Surrogate-model predictions

Formula & Symmetry & System & Theory & Remark & Result \\
\hline
alpha-quartz GeO$_{2}$ & - & O self-interstitial adjacent to a Ge self-interstitial & ML-DFT-HSE06 & shallow levels aren't counted & transition level above valence band (+2/+1) 1.85 eV \\
zinc-blende ZnSe & F-43m & As on Zn's site next to interstitial Cl & estimated DFT-HSE06 & - & binding energy (positive if they attract) (between neutral defects) 1.72 eV \\
α-Al$_{2}$O$_{3}$ & R$\bar{3}$c, no. 167 & Sc incorporated on the Al sublattice adjacent to B incorporated on the Al sublattice & surrogate DFT-HSE06 & shallow levels aren't counted & transition level below conduction band (-3/-4) 0.12 eV \\
Ga2O3 & C2/m & Cr migration by the interstitial mechanism, β-phase, charge +1 & surrogate DFT-HSE06 & - & migration barrier 0.35 eV \\
zinc-blende Si$_{0.5}$Ge$_{0.5}$ & F$\bar{4}$3m, no. 216 & vacancy on the Si sublattice adjacent to N incorporated on the Si sublattice, atomically ordered alloy & ML-predicted DFT-HSE06 & - & binding energy (positive if they attract) (Fermi level at mid-gap) 0.8 eV \\
HfZrO4 & Pc & In on Zr's site next to Sb on Zr's site, an ordered alloy & ML-DFT-HSE06 & - & binding energy (positive if they attract) (between neutral defects) 3.86 eV \\
N$_{2}$OSi$_{2}$ & Cmc2$_{1}$, no. 36 & Se interstitial migration, orthorhombic, doubly positive & estimated DFT-r2SCAN & - & migration barrier 0.89 eV \\
4H-CSi & P6$_{3}$mc, no. 186 & Mn in an interstitial position adjacent to Mg incorporated on the C sublattice & ML-predicted DFT-HSE06 & - & binding energy (positive if they attract) (Mg_C(-1) + Mn_i(+1) → Mg_C–Mn_i(0)) 2.55 eV \\